A fitted model's guesses for materials that may not exist (not first-principles results)

compound	symmetry	theory	remark	result
Si-Ta-Y-O-N glass (cation ratio Si:Ta:Y = 55:31:14, N/(N+O) = 0.5)	-	ML-r2SCAN with HSE06's shift	a learned potential made the glass; this method failed a lab check	predicted optical gap E_opt from Tauc extrapolation 3.6 eV
Li3Tl3PdO8	R-3m	ML-hybrid DFT (HSE06)	-	predicted bandgap 2.4 eV